Estimates, from a fitted model

For each compound: ML-estimated Debye temperature θ_D [K]; ML-estimated shear modulus G [GPa]; ML-estimated thermal conductivity κ [W/(m K)]; ML-estimated linear coefficient of thermal expansion [10⁻⁶/K]
Cu1.5Ba0.5V2O7 | 373 31.0 1.83 8.6
PO$_{2}$ | 350 18.0 5.0 22.8
Gd$_{3}$Co$_{0.3}$Ni$_{1.7}$ | 184 20.5 3.81 15.7
Zn2LuAs2 (zinc lutetium arsenide) | 279 42.4 3.39 12.5
Hf$_{6}$CuBi$_{2}$ | 235 60 10.7 9.5
Al0.32Ti3Ga0.68 (P63/mmc) | 446 57 6.7 10.5
NbPtCu$_{2}$ | 294 69 26.9 10.7
Li$_{5}$Cr$_{3}$F$_{14}$ (P2$_{1}$/c, No. 14) | 517 38.2 2.60 23.0